Machine-learning estimates, not calculations

formula; symmetry; system; method; binding energy (positive if they attract) (B_Si(0) + Ni_i(+1) → B_Si–Ni_i(+1)) [eV]
3C-SiC; F-43m; first-neighbour pair formed by B occupying one Si site and the Ni_i defect; surrogate HSE06; 1.89